Machine-learning estimates, not calculations

* Ti<sub>5</sub>Si<sub>3</sub>(0001) [P6<sub>3</sub>/mcm]/Th<sub>3</sub>N<sub>4</sub>(0001) [R-3m] junction: estimated r2SCAN+rVV10 (remark: this method failed a lab check: work of separation) interface separation energy 2.2 J m-2
* NiTe<sub>2</sub>(0001) [P-3m1]/MoN(11-20) [P6<sub>3</sub>mc] junction: estimated r2SCAN+rVV10 interface separation energy 1.5 J m-2
* MoP(10-10) [P-6m2]/BeSiN<sub>2</sub>(010) [Pna2<sub>1</sub>] junction: estimated r2SCAN+rVV10 (remark: this method failed a lab check: work of separation) interface separation energy 1.1 J m-2
* Fm-3m Pt(100) on P-3m1 TiTe2(0001): estimated r2SCAN+rVV10 interface separation energy 1.8 J m-2
* Ti<sub>3</sub>B<sub>4</sub>(001) [Immm]/YPO<sub>4</sub>(110) [I4<sub>1</sub>/amd] junction: estimated r2SCAN+rVV10 (remark: this method failed a lab check: work of separation) interface separation energy 1.4 J m-2
* Ag<sub>2</sub>SO<sub>4</sub>(011) [Fddd]/Cu<sub>2</sub>O(110) [Pn-3m] junction: estimated r2SCAN+rVV10 interface separation energy 1.5 J m-2
* CoSn<sub>2</sub>(101) [I4/mcm]/Ba<sub>2</sub>Nb<sub>5</sub>O<sub>9</sub>(001) [P4/mmm] junction: estimated r2SCAN+rVV10 interface separation energy 1.1 J m-2
* Nb<sub>3</sub>S<sub>4</sub>(11-20) [P6<sub>3</sub>/m]/Cu(111) [Fm-3m] junction: estimated r2SCAN+rVV10 interface separation energy 1.3 J m-2
* ZrSi<sub>2</sub>(010) [Cmcm]/Pt<sub>3</sub>Ge<sub>2</sub>(101) [Pnma] junction: estimated r2SCAN+rVV10 interface separation energy 2.9 J m-2
* CuTe(001) [Pmmn]/ThP(100) [Fm-3m] junction: estimated r2SCAN+rVV10 interface separation energy 1 J m-2
* DyH<sub>2</sub>(111) [Fm-3m]/NbB<sub>2</sub>(0001) [P6/mmm] junction: estimated r2SCAN+rVV10 interface separation energy 3.3 J m-2
* VRh<sub>3</sub>(110) [Pm-3m]/Fe<sub>2</sub>B(001) [I4/mcm] junction: estimated r2SCAN+rVV10 interface separation energy 5.3 J m-2
* PtGeSe(100) [Pca2<sub>1</sub>]/PtAs<sub>2</sub>(100) [Pa-3] junction: estimated r2SCAN+rVV10 interface separation energy 2.1 J m-2
* Fd-3m TiW(110) [bcc (110)] on Pnnm OsAs2(101): estimated r2SCAN+rVV10 (remark: this method failed a lab check: work of separation) interface separation energy 4.1 J m-2
* Ti(10-10) [P6<sub>3</sub>/mmc]/BeS(110) [F-43m] junction: estimated r2SCAN+rVV10 (remark: this method failed a lab check: work of separation) interface separation energy 2.1 J m-2
* Ca(100) [Fm-3m]/Co(100) [Fm-3m] junction: estimated r2SCAN+rVV10 interface separation energy 2.5 J m-2
* SrPd<sub>2</sub>(100) [Fd-3m]/Sc<sub>2</sub>C(0001) [P-3m1] junction: estimated r2SCAN+rVV10 interface separation energy 2.8 J m-2
* Pd<sub>16</sub>S<sub>7</sub>(110) [I-43m]/NbRuSb(110) [F-43m] junction: estimated r2SCAN+rVV10 (remark: this method failed a lab check: work of separation) interface separation energy 2.9 J m-2
* BiO<sub>2</sub>(11-1) [C2/c]/Cs<sub>2</sub>P<sub>3</sub>(001) [Fmmm] junction: estimated r2SCAN+rVV10 interface separation energy 0.9 J m-2
* HfIr<sub>3</sub>(111) [Pm-3m]/YGa<sub>2</sub>(0001) [P6/mmm] junction: estimated r2SCAN+rVV10 interface separation energy 3.7 J m-2
* P-4m2 AlGaAs2(001) [zincblende (100)] on Pnma SrHfO3(101): estimated r2SCAN+rVV10 interface separation energy 1.2 J m-2
* I41md TaAs(001) on P-3m1 Ho2O2Se(01-11): estimated r2SCAN+rVV10 (remark: this method failed a lab check: work of separation) interface separation energy 1.7 J m-2
* P63/mmc Os(0001) on R-3m KSmS2(10-14): estimated r2SCAN+rVV10 (remark: this method failed a lab check: work of separation) interface separation energy 1.4 J m-2
* I41/amd BaCu2O2(100) on Fdd2 PdF4(100): estimated r2SCAN+rVV10 interface separation energy 3.4 J m-2
* Nb<sub>2</sub>Se(100) [C2/m]/Sm<sub>2</sub>O<sub>2</sub>S(0001) [P-3m1] junction: estimated r2SCAN+rVV10 (remark: this method failed a lab check: work of separation) interface separation energy 1.5 J m-2
* TiN(001) coating on tetragonal zirconia-structured ZrO<sub>2</sub>(001): estimated r2SCAN+rVV10 (remark: this method failed a lab check: a work of adhesion's change between two substrates) work of interfacial separation per unit area 1 J m-2
* TiN(100) [Fm-3m]/Co<sub>2</sub>B(101) [I4/mcm] junction: estimated r2SCAN+rVV10 interface separation energy 2.4 J m-2
* Cmcm Zr3AlN(021) on Fm-3m MgO(100): estimated r2SCAN+rVV10 (remark: this method failed a lab check: work of separation) interface separation energy 1.2 J m-2
* C(0001) [P6<sub>3</sub>/mmc]/Pb(100) [Fm-3m] junction: estimated r2SCAN+rVV10 interface separation energy 0.4 J m-2
* NbN(100) [Fm-3m]/Nb<sub>2</sub>GaC(0001) [P6<sub>3</sub>/mmc] junction: estimated r2SCAN+rVV10 interface separation energy 3.3 J m-2
* Bi<sub>2</sub>SiO<sub>5</sub>(100) [Cmc2<sub>1</sub>]/CaTiO<sub>3</sub>(010) [Pnma] junction: estimated r2SCAN+rVV10 interface separation energy 1.7 J m-2
* VNi<sub>3</sub>(001) [I4/mmm]/KBiS<sub>2</sub>(11-20) [R-3m] junction: estimated r2SCAN+rVV10 (remark: this method failed a lab check: work of separation) interface separation energy 2 J m-2